# Estimates from a network trained on simulations for known or invented materials (not simulated directly)

formula, functional, potential step due to the interface dipole [eV]
Fm-3m HfO2(111) on R-3m MgCN2(01-12), ML-r2SCAN+rVV10, 0.51
I-42d CuAlTe2(110) on P-3m1 MgO2H2(0001), ML-r2SCAN+rVV10, 0.29